Surrogate-model predictions

{"formula": "zinc-blende InP", "case": "nearest-neighbor pair of a phosphorus vacancy and strontium at an indium site", "xc": "ML-estimated HSE06", "remark": "shallow levels aren't counted", "depth of the +2/0 level below the CBM [eV]": 0.87}
{"formula": "HfZrO4", "sg": "Pc", "case": "empty O lattice site and an extra Fe atom between lattice sites side by side, an ordered alloy", "xc": "ML-HSE06", "remark": "shallow levels aren't counted", "depth of the +4/+3 level below the CBM [eV]": 3.34}